Approximate values from a learned model for known or invented materials (not calculations):

Q: What does ML-r²SCAN+U give for BaInCrF6 [Pmmm]?
A: The effective mass of a hole (m*h) is 2.9 m_0.

Task: estimate the ML-DFT-r2SCAN result for monoclinic Rh3Nb3Sc2Sr8O23 [No. 14].
Answer: effective mass of a hole (m*h) 4 m_0

Task: estimate the ML-r²SCAN+rVV10 result for trigonal Ga2InCsCl8 [No. 147].
Answer: effective mass of a hole (m*h) 5 m_0

Task: estimate the ML-DFT-r2SCAN result for K4CdAsP [Cm].
Answer: effective mass of a hole (m*h) 3.0 m_0

Q: What does ML-r²SCAN+U give for MoOCl3 [P21/c]?
A: The effective mass of a hole (m*h) is 17 m_0.

Task: estimate the ML-DFT-r2SCAN result for monoclinic Zn5Ba2Se4S4 [No. 5].
Answer: effective mass of a hole (m*h) 1.0 m_0

Task: estimate the ML-DFT-r2SCAN result for orthorhombic CrK3N3 [No. 63].
Answer: effective mass of a hole (m*h) 3.2 m_0

Q: What does ML-r²SCAN+rVV10 give for triclinic C13H32F2N2O2 [No. 1]?
A: The effective mass of a hole (m*h) is 17 m_0.